Machine-learning estimates, not calculations

## Pm-3n tungsten (100)/I4/mcm dinickel boride (211) interface
estimated r²SCAN+rVV10 results
ideal work of separation (W_sep): 5.3 J/m2

## Fm-3m LaMg3 (111)/R-3m boron suboxide (10-11) interface
estimated r²SCAN+rVV10 results
remark: this method failed a lab check: work of separation
ideal work of separation (W_sep): 3.7 J/m2

## P-31c Ti3O(0001) on P6222 NbGe2(0001)
estimated r²SCAN+rVV10 results
ideal work of separation (W_sep): 4.7 J/m2

## Pm-3m SrMg(111) on P21/m HfTe3(001)
estimated r²SCAN+rVV10 results
ideal work of separation (W_sep): 1.3 J/m2

## Pm-3m trinickel silicide (110)/Ia-3 magnesium phosphide (110) interface
estimated r²SCAN+rVV10 results
remark: this method failed a lab check: work of separation
ideal work of separation (W_sep): 2.9 J/m2

## P-6m2 tungsten mononitride (10-10)/I4/mcm dimolybdenum boride (101) interface
estimated r²SCAN+rVV10 results
ideal work of separation (W_sep): 3.2 J/m2

## I4/mmm TiGa3(001) on Fd-3m Fe3O4(100)
estimated r²SCAN+rVV10 results
ideal work of separation (W_sep): 2.3 J/m2

## P213 PdGa (111)/P-3m1 SrZn2P2 (0001) interface
estimated r²SCAN+rVV10 results
remark: this method failed a lab check: work of separation
ideal work of separation (W_sep): 2 J/m2

## Pnma CaSnO3(010) on P4/nmm LaOF(100)
estimated r²SCAN+rVV10 results
ideal work of separation (W_sep): 1.3 J/m2

## P63/mmc Mg(10-10) on Ibam Ti6Ge5(010)
estimated r²SCAN+rVV10 results
ideal work of separation (W_sep): 1.7 J/m2

## R-3m Bi3Se4(0001) on Pnnm CuSe2(001)
estimated r²SCAN+rVV10 results
ideal work of separation (W_sep): 0.5 J/m2

## Pnnm Zr2Se(100) on I4/mmm Pt2Si(101)
estimated r²SCAN+rVV10 results
ideal work of separation (W_sep): 2.2 J/m2

## P-43m copper tantalum telluride (100)/Fd-3m germanium (110) interface
estimated r²SCAN+rVV10 results
ideal work of separation (W_sep): 0.8 J/m2

## Cmcm niobium monoboride (111)/R-3m strontium orthovanadate (01-12) interface
estimated r²SCAN+rVV10 results
remark: this method failed a lab check: work of separation
ideal work of separation (W_sep): 1.4 J/m2

## Fm-3m potassium oxide (111)/Fd-3m silicon (100) interface
estimated r²SCAN+rVV10 results
ideal work of separation (W_sep): 1.7 J/m2

## P63/mmc Zn(0001) on Pm-3m KMgH3(110)
estimated r²SCAN+rVV10 results
remark: this method failed a lab check: work of separation
ideal work of separation (W_sep): 0.7 J/m2